Machine-learning estimates, not calculations

| crystal | case | functional | remark | -1/-2 level, VBM-referenced [eV] |
|---|---|---|---|---|
| monoclinic HfO2 | nearest-neighbor pair of a Hf interstitial and a B atom occupying a Hf site | ML-predicted HSE06 | shallow levels aren't counted | 5.32 |